Rough figures, taken from calculations and perturbed at random.

Here the binding energy (positive if they attract) (between neutral defects) for a F_O-Va_O pair in ordered Hf₀.₅Zr₀.₅O₂ (Pc, ordered alloy) is given by approximate HSE06 hybrid DFT as 0.84 eV.
In approximate HSE06 hybrid DFT, the binding energy (positive if they attract) (between neutral defects) associated with an Y_La-Va_La pair in A-La₂O₃ (remark: the host may rearrange around Y_La–v_La(0); the host may rearrange around v_La(0)) is 0.10 eV.
If you need the binding energy (positive if they attract) (between neutral defects) for Ga on Al's site next to Zn on Al's site in wurtzite AlN (P63mc), approximate HSE06 hybrid DFT gives about 0.0 eV.
For reference, the approximate HSE06 hybrid DFT binding energy (positive if they attract) (between neutral defects) for Al on Ga's site next to Fe on Ga's site in beta-Ga2O3 (C2/m) is 0.37 eV.
When a Va_Hf-Va_O pair in ordered Hf₀.₅Zr₀.₅O₂ (Pc, ordered alloy) (remark: the host may rearrange around v_Hf–v_O(0); v_Hf(0) can rearrange into a lower defect; the host may rearrange around v_Hf(0); v_Hf can rearrange into a lower defect) is treated with approximate HSE06 hybrid DFT, the binding energy (positive if they attract) (between neutral defects) is 6.39 eV.
Our approximate HSE06 hybrid DFT estimate of the binding energy (positive if they attract) (between neutral defects) for an As_Ge-Oᵢ pair in diamond-cubic Ge is about -0.1 eV.
